{"formula": "Sr2CaWO6", "sg": "P21/c", "case": "Li on Sr's site", "xc": "ML-DD-RSH-CAM", "remark": "further charges may be stable", "E(+1/0) - E_VBM [eV]": 1.97}
{"formula": "CdMo4S8", "sg": "P6_3/mmc, no. 194", "case": "temp. 300 K", "xc": "ML-r2SCAN+rVV10", "phonon thermal conductivity of the isotopically pure crystal [W/mK]": 9.2}
{"formula": "Ir/diamond(110) interface", "xc": "ML-r2SCAN meta-GGA", "interfacial energy γ [J m⁻²]": 4.37}
{"formula": "amorphous Hf62Nb25Al13 oxide", "xc": "ML-r2SCAN meta-GGA", "remark": "a learned potential made the glass", "static k value": 18.8}
{"formula": "P-4m2 Ga2AsP(100) [zincblende (110)] on P4/nmm LaOF(100)", "xc": "ML-r2SCAN+rVV10", "remark": "this method failed a lab check", "separation work [J m⁻²]": 1.44}
{"formula": "ordered Sr0.2Ca0.8Au", "sg": "P4/mmm, no. 123", "xc": "ML-r2SCAN meta-GGA", "E_f [eV/atom]": -0.80}
{"formula": "C10H13Br2NO4", "sg": "P-1, no. 2", "xc": "ML-r2SCAN+rVV10", "m_e* [m₀]": 7.3}
{"formula": "BiLaSe3", "sg": "R3m, no. 160", "xc": "ML-r2SCAN meta-GGA", "high-frequency dielectric constant ε_∞ (r2SCAN)": 10.1}